Values estimated by a neural network (not first-principles results)

interface between Ti2Ga and 4H-SiC(0001)
functional: ML-r2SCAN
areal energy density of the interface: 1.2 J/m^2

amorphous Pb52Ta48 oxide
functional: ML-r²SCAN+rVV10
remark: a learned potential made the glass
energy of formation ΔEf: -2.4 eV/atom